## cubic MoZr₇Sb₈ [Fm3̄m]
ML-r²SCAN+rVV10 results
magnetic moment: 0.001 μB/atom